* Rh$_3$LaO$_6$ [#150]: ML-DFT-r2SCAN total (electronic + ionic) dielectric constant 16.7
* AgSrAsS$_3$ [#198]: ML-r2SCAN and PBEsol+U total (electronic + ionic) dielectric constant 12.5
* Ge$_5$Si [#20]: ML-r2SCANh total (electronic + ionic) dielectric constant 15.1
* SnGa$_4$Ca$_4$Se$_{12}$ [#114]: ML-r2SCAN and r2SCAN+rVV10 total (electronic + ionic) dielectric constant 13.9